formula & symmetry & system & functional & remark & result \\
\hline
NdMoO4Cl & P21/c & - & ML-HSE06 & 4f levels left out & predicted minimum direct band gap 4.29 eV \\
ErPt2B2 & I4/mmm & - & ML-r2SCAN & - & elastic tensor component C$_{66}$ 110.8 GPa \\
Co1 Zn3 & P4/mmm, no. 123 & - & ML-r2SCAN & - & Debye temperature (Θ$_{D}$) 357 K \\
Ge3 Pt4 Sn4 & Immm, no. 71 & - & ML-r2SCAN & - & density of states at the Fermi level 0.372 per eV per atom \\
Ba1 Ga4 O12 Sb2 & I4/m, no. 87 & at 300 K & ML-r2SCAN & - & lattice thermal conductivity κ$_{L}$ 5.5 W/(m K) \\
Cr$_{2}$O$_{3}$(10$\bar{1}$1) with a RuAl(110) overlayer & - & - & ML-r²SCAN+rVV10 with HSE06 band edges & this method failed a lab check & p-type SBH 2.60 eV \\
As1 Pd2 Y2 & C2/m, no. 12 & - & ML-r²SCAN+rVV10 & - & minimum unscreened ħω_p over polarizations 1.80 eV \\
Ag1 O1 Sc1 Y1 & P4mm, no. 99 & - & ML-r2SCAN & - & real dielectric function ε$_{1}$(633 nm) -3.5 \\
Np2 Te6 Tl3 Zr1 & P3m1, no. 156 & - & ML-r²SCAN+rVV10 & - & density 8.03 g/cm3 \\
Sc2PtAu3Ge4 & P63mc & - & ML-r2SCAN & - & colour parameter L* 79.5 \\
Mn4 Pd5 Pt10 Sc5 & Pmmm, no. 47 & - & ML-r2SCAN & - & heat of formation with spin-orbit effects included -0.92 eV atom⁻¹ \\
Ce1 Mg4 O12 Ti3 & R$\bar{3}$m, no. 166 & at 300 K & ML-r²SCAN+U & - & lattice thermal diffusivity 2.29 mm²/s \\